Learned estimates of DFT results for possibly hypothetical materials (not calculations):

Task: estimate the ML-r2SCAN+rVV10 result for P-62m CaAgAs(0001) on P4/nmm InBi(001) (remark: this method failed a lab check).
Answer: work of separation 0.79 J/m²

Task: estimate the ML-r2SCAN+rVV10 result for I4/mmm Sr2ZnN2(001) on P-3m1 SrZn2As2(0001) (remark: this method failed a lab check).
Answer: work of separation 1.14 J/m²

Task: estimate the ML-r2SCAN+rVV10 result for a film of ZrRh₃ (111) on Ta₂O₅ (100) (remark: this method failed a lab check).
Answer: work of separation 1.93 J/m²

Q: What does ML-r2SCAN+rVV10 give for a film of TiAl (101) on VNi₃ (101) (remark: this method failed a lab check)?
A: The work of separation is 4.90 J/m².

Task: estimate the ML-r2SCAN+rVV10 result for I-42d CuBS2(110) on Fm-3m Xe(110), fit 3 (remark: this method failed a lab check).
Answer: work of separation 0.15 J/m²

Task: estimate the ML-r2SCAN+rVV10 result for a film of Nb₄O₅ (100) on YF₃ (101) (remark: this method failed a lab check).
Answer: work of separation 1.27 J/m²

Q: What does ML-r2SCAN+rVV10 give for a film of Rh (100) on CuS₂ (100) (remark: this method failed a lab check)?
A: The work of separation is 2.95 J/m².

Task: estimate the ML-r2SCAN+rVV10 result for Fm-3m Li2S(110) on I-42d CuAlS2(110) (remark: this method failed a lab check).
Answer: work of separation 1.10 J/m²

Task: estimate the ML-r2SCAN+rVV10 result for R-3m PtTe(0001) on I4/mmm Sr4P2O(001) (remark: this method failed a lab check).
Answer: work of separation 0.67 J/m²

Task: estimate the ML-r2SCAN+rVV10 result for a film of TiGe₂ (001) on hexagonal MoTe₂ (0001) (remark: this method failed a lab check).
Answer: work of separation 0.61 J/m²

Q: What does ML-r2SCAN+rVV10 give for a film of Th (111) on InP (111)A, coincidence cell 2 (remark: this method failed a lab check)?
A: The work of separation is 2.45 J/m².

Q: What does ML-r2SCAN+rVV10 give for Fm-3m Cu(100) on P-3m1 SrMg2N2(0001) (remark: this method failed a lab check)?
A: The work of separation is 1.42 J/m².